Estimates, from a fitted model

Each compound, then its ML-estimated room-temperature thermal conductivity [W/(cm K)]
Au3CoGe0.95In0.05, 0.12
CaZnSi (Pnma), 0.037
As2 Li1 Pd2, 0.23
Ce1 O1 Ru1 Se2, 0.017
Fe1 H1 O6 Si2, 0.058
SrFPbBi0.99Sb0.01S3, 0.008
Cd0.8Sr0.2F2, 0.015
CuCo0.29Sn1.71S4, 0.012
Ta1.75Nb0.25PdS6, 0.12
Al0.75In0.25F3, 0.063
Ga0.96Ag0.04P, 0.20
Br8 Nb1 Ni1 Rb1, 0.0050
Ca0.6Sr0.4Br2, 0.010
CaMo0.35O4W0.65, 0.030
Na0.94Ag0.06SbTe2 (Fm-3m), 0.0060
Al1 Cl1 O3 Sr2 (P-3m1), 0.027
GaS0.2Se0.8, 0.09
Ga1 Li1 P2 Rb2, 0.016
In3 S6 Sm1, 0.010
Tc0.9Te0.1Br4 (Pbca), 0.010
Na0.37K0.63S, 0.010
Ba1 Cu1 S11 Sm2 Tb4, 0.008
Hf1 Ru1 Sb2, 0.14
In3 Sb1 Sn1 Te7, 0.0045
Bi2 S7, 0.013
HfPS, 0.062
Cs2BaCl4, 0.0070
K3HoGe2O7, 0.019
Br1 O1 Y1 (P4/nmm), 0.039
Nd1.96Gd0.04Si2O7, 0.015
O6 S1 Y2, 0.043
Sc2S0.9Se2.1, 0.027